Estimated by a model fitted to DFT

According to ML-estimated HSE06, the nearest-neighbour pair of one S atom in place of a host C atom and the K interstitial in C (Fd-3m) (remark: shallow levels aren't counted) has a E(+3/+2) − E_VBM of 1 eV.
According to surrogate HSE06, As on Ge's site next to interstitial Ni in zinc-blende SiGe (F-43m) (an ordered alloy) (remark: shallow levels aren't counted) has a location of ε(+1/0) above the valence band edge of 1.05 eV.
At the surrogate HSE06 level, Br interstitial, q = +3 in SnO2 (P42/mnm) (rutile) shows a migration enthalpy of 1.22 eV.
According to ML-estimated HSE06, Mn at an interstitial site with F at a site normally held by C as its nearest neighbour in 4H-SiC (remark: shallow levels aren't counted) has a thermodynamic +3/+2 level above the valence band of 0.31 eV.
According to ML-predicted HSE06, a Ca_Si substitution beside C at an O site in low quartz (SiO2) has an association energy for C_O(0) + Ca_Si(-1) → C_O–Ca_Si(-1) of 2.65 eV.
At the estimated HSE06 level, an extra Cu atom between lattice sites and P substituting for O side by side in α-Al2O3 shows a binding energy associated with P_O(+5) + Cu_i(+2) → P_O–Cu_i(+7) of -2.7 eV.
According to ML-HSE06, an extra Ni atom between lattice sites immediately neighbouring S substituting for Se in 2H-WSe2 (P63/mmc) has a binding energy associated with S_Se(0) + Ni_i(0) → S_Se–Ni_i(0) of 0.05 eV.
At the ML-predicted HSE06 level, Si substituting for Ga next to a Cl_i interstitial in zinc-blende GaP shows a binding energy of the complex formed via Si_Ga(+1) + Cl_i(-1) → Si_Ga–Cl_i(0) of 0.67 eV.
According to ML-HSE06, the first-neighbour pair formed by a single Cl interstitial and interstitial Cl in cuprite Cu2O has a binding energy (attraction positive) for Cl_i(0) + Cl_i(+1) → Cl_i–Cl_i(+1) of 1.16 eV.
At the ML-predicted r2SCAN level, N in interstitial configuration, q = +3 in GeO2 (P42/mnm) (rutile) shows a long-range migration barrier of 1.59 eV.
At the ML-HSE06 level, one La atom in place of a host Ga atom as a nearest neighbour of Mg on the Zn sublattice in InGaZnO4 (P2/m) (an ordered alloy) (remark: shallow levels aren't counted) shows a +2/+1 ionization level above the VBM of 0.05 eV.
At the surrogate HSE06 level, a N atom at an interstitial site next to a N atom at an interstitial site in zinc-blende ZnS shows a binding energy of the complex formed via N_i(0) + N_i(0) → N_i–N_i(0) of 2.06 eV.
According to surrogate HSE06, Ta at a Ga site next to an O interstitial in GaSb-I has a fixed-charge binding energy (q = 0) of 0.24 eV.
At the ML-HSE06 level, the Al_Hf-V_Zr pair in Hf0.5Zr0.5O2 in hafnia's polar orthorhombic form, with Hf and Zr in alternate (001) planes shows an association energy for Al_Hf(0) + v_Zr(0) → Al_Hf–v_Zr(0) of 1.06 eV.
At the ML-HSE06 level, Cu at an interstitial site and substitutional O on the S site side by side in 2H-MoS2 (P63/mmc) shows a pair binding energy for a Fermi level at the conduction band's bottom of 0.25 eV.
At the ML-estimated HSE06 level, As on the N site next to Cl on the N site in wurtzite AlN shows a neutral-state association energy of 0.3 eV.